# Values estimated by a neural network for materials that may not exist (not calculations)

We ran ML-r2SCAN on cadmium aluminate (CdAl₂O₄) (Ama2) and found that its r2SCAN gap without the coupling is 3.20 eV.
When SmAsTe (Pnma) is calculated with ML-r2SCAN (remark: 4f levels left out), the r2SCAN gap without the coupling is 0.31 eV.
We ran ML-r2SCAN on C₁₅Tl₁₈N₂Cl₅ (P-1) and found that its r2SCAN gap without the coupling is 0.41 eV.
We ran ML-r2SCAN on LiAcAsF (P4/nmm) and found that its r2SCAN gap without the coupling is 1.13 eV.
We ran ML-r2SCAN on SnGeAsSe2S2 (Pnma) and found that its r2SCAN gap without the coupling is 0.61 eV.
We ran ML-r2SCAN on Cs3SbCl2F6 (C2/m) and found that its r2SCAN gap without the coupling is 4.12 eV.
When zirconium difluoride (ZrF₂) (R3m) is calculated with ML-r2SCAN, the r2SCAN gap without the coupling is 1.34 eV.
When PrTeCl (P4₂/n) is calculated with ML-r2SCAN (remark: 4f levels left out), the r2SCAN gap without the coupling is 1.15 eV.